Approximate values: calculated results with some random noise added.

Approximate HSE06 | the complex formed by oxygen at an interstitial site and oxygen at an interstitial site (O(i)–O(i)) in β-Si3N4 (remark: O_i–O_i can rearrange into a lower defect) | pairing energy for neutral defects (positive = bound) | 1.5 eV
Property: (3−/4−) charge transition level above the VBM; system: the complex formed by a magnesium atom occupying an indium lattice site and the indium vacancy (Mg(In)–V(In)) in bixbyite In2O3 (remark: Mg_In–v_In(-4) may not be converged); approximate r2SCAN value: about 1.82 eV.
The approximate r2SCAN+rVV10 with HSE06 band edges number for the valence-band offset (NaCl minus AlP) of sodium chloride (100)/aluminum phosphide (100) is -3.45 eV.
Turning to boron replacing silicon at site 1 (surrounded by 1 Ti and 4 Si) in atomic plane 2 of sample 5 of an amorphous Ti0.50Si0.50 contact on silicon, the approximate HSE06 + SOC ΔSBH for electrons amounts to 0.31 eV.
The approximate r2SCAN (VASP, on a learned potential's structure, cutoff ev: 450, mesh ang: 32, semicore: True) E_seg per defect for a Σ19(331) grain boundary in rhodium with interstitial sulfur at site 1 and nitrogen replacing the host atom at the spacious site is -1.03 eV.
Evaluating the conduction-band offset (LaInO3 minus Ca0.5Pb0.5HfO3) for the Ca0.5Pb0.5HfO3/lanthanum indate heterojunction on LaInO3(001) (remark: this method failed a lab check: barrier for electrons) with approximate dielectric-dependent hybrid + SOC gives -0.32 eV.
Question: For O in an interfacial interstitial site of the Si0.5Ge0.5/Si(110) heterostructure (sheet concentration of 1.19×10¹⁴ atoms/cm²) (remark: the alloy is an ordered stand-in), what is the segregation energy E_seg from the Si0.5Ge0.5 interior in approximate HSE06? Answer: about 0.03 eV.
For a system consisting of La on Zr's site next to N on O's site in ZrSiO4 (I41/amd), the approximate r2SCAN ΔE relative to the closest pair (lowest found, q = -2, d = 4.55 Å) is -0.40 eV.
